Machine-learning estimates, not calculations

We ran ML-r2SCAN+rVV10 on the trigonal Rb2PtC2(10-10)/rhombohedral LaAlO3(01-12) interface and found that its work of separation is 1.46 J/m2.
We ran ML-r2SCAN+rVV10 on P21/c MoO2(100) on P63/mmc Ti3Al(0001) and found that its work of separation is 3.84 J/m2.
When the hexagonal YB2(10-11)/triclinic Ca2V2O7(001) interface is calculated with ML-r2SCAN+rVV10 (remark: this method failed a lab check: work of separation), the work of separation is 1.57 J/m2.
When Pm-3m BaSnO3(100) on Fm-3m MgS(100) is calculated with ML-r2SCAN+rVV10, the work of separation is 0.89 J/m2.
When R3m MoS2(0001) on P63mc AlN(0001)B is calculated with ML-r2SCAN+rVV10, the work of separation is 0.68 J/m2.
When the tetragonal Pt3Ge(101)/rhombohedral La4Ti3O12(0001) interface is calculated with ML-r2SCAN+rVV10 (remark: this method failed a lab check: work of separation), the work of separation is 1.29 J/m2.
When R-3m Ba2PCl(0001) on R3m InSe(0001) is calculated with ML-r2SCAN+rVV10, the work of separation is 0.17 J/m2.
We ran ML-r2SCAN+rVV10 on Pm-3n W(100) on P-3m1 Cs2PtC2(11-20) (remark: this method failed a lab check: work of separation) and found that its work of separation is 1.74 J/m2.
We ran ML-r2SCAN+rVV10 on the tetragonal Cu2HgGeS4(001)/tetragonal AlInP2(100) [zincblende (110)] interface and found that its work of separation is 0.62 J/m2.
We ran ML-r2SCAN+rVV10 on the tetragonal NbP(101)/rhombohedral PtCoO2(11-20) interface and found that its work of separation is 2.79 J/m2.
We ran ML-r2SCAN+rVV10 on the cubic Na(110)/cubic NaBr(100) interface (remark: this method failed a lab check: work of separation) and found that its work of separation is 0.19 J/m2.
When the Ti-terminated PbTiO3(100) (tetragonal perovskite type)–NiAl(110) interface is calculated with ML-r2SCAN+rVV10 (remark: this method failed a lab check: a work of adhesion's change between two substrates), the work of separation is 1.61 J/m2.
We ran ML-r2SCAN+rVV10 on the cubic CoGa(110)/tetragonal MoSi2(110) interface and found that its work of separation is 3.62 J/m2.
We ran ML-r2SCAN+rVV10 on the hexagonal Os(0001)/tetragonal Na2HgO2(001) interface (remark: this method failed a lab check: work of separation) and found that its work of separation is 0.75 J/m2.
We ran ML-r2SCAN+rVV10 on the tetragonal Mg2NF(001)/tetragonal BaO2(001) interface and found that its work of separation is 0.64 J/m2.
We ran ML-r2SCAN+rVV10 on the cubic Pd3Sn(100)/cubic Ir3Ge7(100) interface and found that its work of separation is 3.3 J/m2.